| Formula | Method | Specific interface energy γi [J/m²] |
|---|---|---|
| GaAs(001)–ZrRuSi interface | ML-r2SCAN meta-GGA | 0.69 |